Surrogate-model predictions

| Crystal | System | Theory | Remark | (−/2−) thermodynamic transition level above the valence band edge [eV] |
|---|---|---|---|---|
| 4H-SiC | defect pair of substitutional Al on the Si site and substitutional In on the C site (Al$_{Si}$–In$_{C}$) | ML-predicted HSE06 | shallow levels aren't counted | 2.51 |